Calculated results with some random noise added

When C at a site normally held by O adjacent to substitutional W on the Hf site in Hf0.5Zr0.5O2 in hafnia's polar orthorhombic form, with Hf and Zr in alternate (001) planes is calculated with approximate HSE06 (remark: some electrons of C_O–W_Hf(-5) may be the host's own; some electrons of W_Hf(-3) may be the host's own), the complex binding energy, C_O(-2) + W_Hf(-3) → C_O–W_Hf(-5) is -0.5 eV.

When a nearest-neighbor pair of a potassium interstitial and a gallium atom occupying a silicon site in α-quartz SiO2 is calculated with approximate HSE06, the binding energy for Ga_Si(-1) + K_i(+1) → Ga_Si–K_i(0) is 1.59 eV.

When an Ag_Cd substitution paired with a hydrogen atom at an interstitial site in zinc-blende CdTe is calculated with approximate HSE06, the energy released by the reaction Ag_Cd(-1) + H_i(+1) → Ag_Cd–H_i(0) is 1.1 eV.

When a F_O substitution paired with Nb substituting for Zr in monoclinic ZrO2 is calculated with approximate HSE06, the binding energy (positive if they attract) (F_O(+1) + Nb_Zr(+1) → F_O–Nb_Zr(+2)) is -0.17 eV.

When Mg on the Hf site paired with a Sc_Hf substitution in polar orthorhombic HfO2 is calculated with approximate HSE06, the binding energy of the pair in charge state -3 is -0.33 eV.

We ran approximate HSE06 on C replacing an Al atom paired with a Cl atom occupying an O site in α-Al2O3 (remark: a lower state of C_Al–Cl_O(+3) may be missing; C_Al–Cl_O can rearrange into a lower defect) and found that its binding energy with the Fermi level at the valence band's top is 0.76 eV.

We ran approximate HSE06 on a C_i interstitial beside a Sc atom occupying a Si site in 4H-SiC and found that its energy gain upon Sc_Si(-1) + C_i(0) → Sc_Si–C_i(-1) is 0.21 eV.

When the 1NN complex of substitutional Zr on the Ga site with H at an interstitial site in monoclinic Ga2O3 is calculated with approximate HSE06, the binding energy with pair and constituents neutral is 0.51 eV.

We ran approximate HSE06 on the Ge_Al-N_i pair in wurtzite AlN and found that its complex binding energy for total charge +1 is 0.12 eV.

We ran approximate HSE06 on the Li interstitial directly beside substitutional Mg on the Zn site in wurtzite ZnO in P63mc and found that its complex binding energy, Mg_Zn(0) + Li_i(+1) → Mg_Zn–Li_i(+1) is -0.06 eV.